SrSnO3/SrTiO3 on KTa0.75Nb0.25O3(001)
functional: an ML model of a dielectric-dependent hybrid with spin–orbit coupling
remark: this method failed a lab check
E$_c$(second layer) - E$_c$(first layer): -0.11 eV

SrHf$_{0.5}$Sn$_{0.5}$O$_3$/SrSn$_{0.25}$Ti$_{0.75}$O$_3$ heterojunction on a (001) NdScO$_3$ substrate
functional: an ML model of a dielectric-dependent hybrid with spin–orbit coupling
remark: this method failed a lab check
E$_c$(second layer) - E$_c$(first layer): -2.42 eV

β-Al0.75Ga1.25O3/β-Al1.25In0.25Ga0.5O3 on β-Al0.25Ga1.75O3(001)
functional: an ML model of a dielectric-dependent hybrid with spin–orbit coupling
remark: this method failed a lab check
E$_c$(second layer) - E$_c$(first layer): 0.01 eV

BaHf$_{0.25}$Ti$_{0.75}$O$_3$/Sr$_{0.5}$Pb$_{0.5}$TiO$_3$ heterojunction on a (001) SrTiO$_3$ substrate
functional: an ML model of a dielectric-dependent hybrid with spin–orbit coupling
remark: this method failed a lab check
E$_c$(second layer) - E$_c$(first layer): 0.15 eV